Output of a DFT surrogate for real and hypothetical materials

Formula  Space group  System  Functional  Remark  Result
trigonal barium zincate (BaZnO2)  No. 152  point defect H_{i}, at the allowed chemical potentials that minimize its formation energy  ML-r²SCAN with HSE06 band edges  further charges may be stable  formation energy ΔEf with the Fermi level at the center of the bandgap 0.68 eV
cubic V4CdWO9  No. 206  -  ML-r²SCAN+U  -  estimated electronic band gap 0.60 eV
glassy Zn0.19As0.14Se0.67  -  -  ML-r²SCAN+rVV10  a learned potential made the glass  formation energy -0.21 eV per atom
ZrN on AlGaN2(10-10)  -  -  ML-r²SCAN with HSE06 band edges  this method failed a lab check  n-SBH 1.43 eV
magnesium titanate (01-12)/calcium fluoride (110)  -  -  ML-r²SCAN+rVV10 with HSE06 band edges  -  VBO (MgTiO3 relative to CaF2) 2.56 eV
tetragonal MgRuCu6  No. 123  -  ML-r²SCAN  -  incompressibility 148 GPa
orthorhombic La2CuMnSe5  No. 36  pair of Cu_Mn and Mn_Cu antisite defects, charge: 0  ML-r²SCAN  -  formation energy of a close antisite pair 0.34 eV
amorphous SiO2/HfO2 interface modified by an oxide layer of 50 at.% Pm and 50 at.% Tc on a cation basis  -  -  ML-r²SCAN  a learned potential made the glass; this method failed a lab check; the HfO2 is largely crystalline  Vth change -0.397 V
monoclinic Cs6Au5Br  No. 12  neutral point defect V_{Br}, Br-rich  ML-r²SCAN  -  E_form 3.75 eV
Ca3Cu2Br8  C2/m  -  ML-HSE06  -  estimated electronic band gap 4.13 eV
indium phosphide (110)/Ba2PdF6(100)  -  -  ML-r²SCAN+rVV10 with HSE06 band edges  -  VBO (InP relative to Ba2PdF6) 2.81 eV
cubic NaBa4U3O12  No. 229  O vacancy (V_{O}) diffusion, ion charge: -2, path: the easiest  ML-r²SCAN+U on a learned potential's paths  -  E_mig 0.84 eV